All results below come from a machine-learned surrogate that estimates what the named method would give; none is a calculation or measurement. Some random noise has been added.

[ML-r²SCAN+rVV10] The work of separation (relaxed separated slabs minus the joined interface, per unit area, with the impurity on its preferred side) for Al$_3$Sc(111) on rutile-type IrO$_2$(110) with 13.3 P atoms per square nanometre where the two meet (remark: this method has passed no lab check, and failed one on pairs that react) is about 1.8 J m⁻².
With exchange and correlation described by ML-r²SCAN+rVV10, the relaxed separation energy per unit area for an interface holding C at 0.56 monolayer coverage between Ta(110) and rock salt-type MgO(001) (remark: this method failed a lab check: a work of adhesion's change between two substrates) is 1.0 J m⁻².
For the interface between Pt(111) and orthorhombic perovskite-type LaInO$_3$(001) containing S at a coverage of 3/4 ML (remark: not checked against measurements), we find the ML-r2SCAN relaxed work of separation (cost per unit area of detaching the film, with the impurity on the more favourable face) to be 0.41 J m⁻².
The short answer is that the ML-r2SCAN relaxed separation work (lower of the values for leaving the impurity on the film or on the substrate) for a film of CoAl(110) on B-terminated aluminium diboride-type ScB$_2$(0001) with S at an areal density of 14.1 nm^-2 at the interface (remark: not checked against measurements) is 2.25 J m⁻².
[ML-r²SCAN+rVV10] The relaxed work of adhesion for Au(111) bonded to X2 oxyorthosilicate-type Y$_2$SiO$_5$($\bar{1}$11) with 4.0 atoms/nm² of N in between (remark: this method failed a lab check: a work of adhesion's change between two substrates) is 0.5 J m⁻².
What does ML-r2SCAN give for the work of separation after relaxation of Tl(0001) on rhombohedral MoB2-type MoB$_2$(01$\bar{1}$2) with 9.3 atoms of Cl per square nanometre trapped beneath the film (remark: not checked against measurements)? about 0.67 J m⁻².
Evaluating the work of adhesion (energy per area to part the interface into relaxed surfaces, leaving the impurity where the energy is lower) for V(110) on rhombohedral oxyfluoride-type YOF(0001) with H at an areal density of 10.1 nm^-2 where the two meet (remark: this method failed a lab check: a work of adhesion's change between two substrates) with ML-r²SCAN+rVV10 gives 0.57 J m⁻².
Method: ML-r²SCAN+rVV10; property: relaxed work of adhesion; structure: Sn(100) on fluorite-type CoSi$_2$(111) with 8.2e14 F atoms per square centimetre between them (remark: this method has passed no lab check, and failed one on pairs that react); value: about 0.6 J m⁻².
The work of separation (relaxed, with the impurity staying on whichever surface gives the lower energy) obtained with ML-r²SCAN+rVV10 for Cr(110) bonded to TaN(10$\bar{1}$0) (tungsten carbide type) with 9.2 atoms of F per square nanometre in between (remark: this method has passed no lab check, and failed one on pairs that react) is 0.4 J m⁻².
For Pt(111)/rock salt-type MgO(110) with B at 9.2 atoms per nm² between film and substrate (remark: not checked against measurements), the ML-r2SCAN relaxed film-substrate work of separation is about 2.7 J m⁻².
For the Ni(111)/lithium niobate-type LiTaO$_3$(11$\bar{2}$0) junction incorporating S at an areal density of 4.9 nm^-2 (remark: not checked against measurements), ML-r2SCAN gives the separation energy per unit area (after relaxation, impurity kept on the side that minimizes the energy) as about 0.2 J m⁻².
For the film-substrate work of separation (including relaxation, with the impurity remaining on the surface where it is more stable) of Rh(001) deposited over an amount of F equivalent to 1/3 ML on fluorite-type ThO$_2$(111) (remark: this method failed a lab check: a work of adhesion's change between two substrates), ML-r²SCAN+rVV10 yields about 1.5 J m⁻².
